Estimates, from a fitted model

Columns: ML-estimated thermal conductivity [W/(cm K)]; ML-estimated volume per atom [Å³]; ML-estimated bulk modulus [GPa]; ML-estimated formation enthalpy [eV/atom]
Cs2AgSbI6 (cesium silver antimony iodide), 0.00337 42.8 18.4 -0.93
Cl6K3Tl, 0.0084 29.4 15.2 -1.70
InP0.9Sb0.1, 0.140 26.2 66 -0.32
FORh, 0.111 11.03 152 -1.30
CoTeTi [F-43m], 0.063 17.48 106 -0.54
Ca0.4La0.001F2.6, 0.0177 15.14 12.7 -1.66
HoAgTe2, 0.0092 29.1 45.2 -1.02
Ag2CuO2, 0.0220 13.79 95 -0.41
P2S4Sn, 0.0143 22.9 20.2 -0.29
TaCu3Se0.1O3.9, 0.0152 12.52 99 -1.58
BeSiP2, 0.65 16.54 105 -0.50
MgAl2Se4, 0.0254 23.8 44.3 -1.24
CeSn, 0.052 30.5 58 -0.82
H6NS4Ta, 0.0140 14.60 14.8 -0.49
GeZn2, 0.214 17.98 71 -0.04
NaSbTe3, 0.0074 33.1 21.8 -0.36
K0.5Cs0.5I, 0.0106 48.4 11.4 -1.74
Zn0.9Mg0.1Se, 0.053 23.0 63 -0.92
LiGaBr4 (lithium tetrabromogallate) [Pnma], 0.0095 29.6 13.9 -1.32
AgAlO12Sb2V2, 0.0244 13.03 101 -2.02
NaO2Sm, 0.0415 14.69 86 -3.03
SbTiZn, 0.133 19.06 83 -0.42
NaSmTe2, 0.0160 32.5 29.9 -1.51
Rb3Bi2I6F3 [P-3m1], 0.00308 35.8 16.8 -1.49
Cu0.26Zn0.74Ga2S4, 0.0295 20.6 57 -0.95
CeBr, 0.062 29.7 40.5 -1.64
Cs2SmAgBr6, 0.00333 35.8 21.2 -1.89
Al2BaEuN5O2Si2 [P63mc], 0.050 12.84 136 -2.01
CuLi6O10Te2, 0.0322 9.77 91 -1.83
Ba3MnO5, 0.0140 16.78 83 -2.73
PdSb3, 0.121 24.7 83 -0.28
K8O6Si, 0.0134 19.01 38.2 -1.92